Note: every value here is a machine-learned estimate of the named method's result; none was calculated or measured. Some random noise has been added.

Going by ML-HSE06 hybrid DFT, the pair binding energy (neutral pair from neutral constituents, energy released on pairing) for a Mn-for-Ce substitution adjacent to an interstitial Ta atom in ceria (CeO₂) (Fm-3m) should be about 3.77 eV.
The ML-r2SCAN meta-GGA functional places the dopant segregation energy for an extra H atom between lattice sites at the silicon(001) face beneath a layer of platinum monogermanide (remark: an idealized interface) at -1.25 eV.
The minimum segregation energy (interface minus semiconductor interior, at the most favourable site) obtained with ML-r2SCAN meta-GGA for interstitial H at the interface that silicon(001) forms with sodium (remark: an idealized interface) is -1.83 eV.
Modelling Al on Ge's site next to Pt on Ge's site in diamond-cubic Ge (Fd-3m) with ML-HSE06 hybrid DFT, one finds that the pair binding energy (energy cost of separating the pair) for neutral pair from neutral constituents is 0.5 eV.
Estimated solute segregation energy (energy with the dopant at its preferred interface site less that with it in the semiconductor) for Te substituting for Si at the interface of silicon(001) with an overlayer of gadolinium (remark: an idealized interface) (ML-r2SCAN meta-GGA): -3.9 eV.
ML-r2SCAN meta-GGA relaxed work of separation (impurity left on the energetically preferred surface) for the interface between osmium(0001) and C-terminated tungsten carbide (0001) containing 6.8e14 Mn atoms per square centimetre (remark: not checked against measurements): 3.2 J/m2.
Note that the ML-HSE06 hybrid DFT Eb (> 0 is attractive) for neutral defects for a complex of a fluorine substitutional on germanium and a sulfur substitutional on germanium in zinc-blende GeSi (an ordered alloy) is 2.4 eV.
With exchange and correlation described by ML-HSE06 hybrid DFT, the interstitial trapping energy for an extra Li atom between lattice sites added to a single C2V defect in Ge (remark: all defects neutral) is 2.77 eV.
Q: What is the ML-r2SCAN meta-GGA segregation energy per atom (most stable interface position minus a position inside the semiconductor) for an extra W atom between lattice sites in the interfacial region of TiPt3/silicon(001) (remark: an idealized interface)? A: about -1.47 eV.
The ML-HSE06 hybrid DFT data give the binding energy Eb (> 0 is attractive) for neutral defects for vanadium incorporated on the In sublattice complexed with Ni incorporated on the In sublattice in CuAu-type GaInAs₂ (an ordered alloy) as 0.3 eV.
With exchange and correlation described by ML-r2SCAN meta-GGA, the segregation energy (energy change on moving the dopant from inside the semiconductor to its most stable interface site) for interstitial C located at the silicon(001)/niobium-germanium (A15) boundary (remark: an idealized interface) is about -2.65 eV.
